## Pm-3m RuAl(100) on P-4m2 HgCdTe2(100) [zincblende (110)]
ML-r2SCAN+rVV10 results
remark: this method failed a lab check
interface separation energy: 2.9 J/m²

## fcc Al(111) contact to cubic Na₂S(110), fit 2
ML-r2SCAN+rVV10 with HSE06 band edges results
remark: this method failed a lab check
ΦBn: 0.5 eV

## SrPt5Ge2 in Immm, (110) surface
ML-r2SCAN results
r²SCAN ΔE_ads(S): -1.6 eV

## monoclinic CoPtGa₂O₆ in C2/c, #15, absolute temperature 300 K
ML-r2SCAN+U results
kL (no isotope scattering): 20 W/(m K)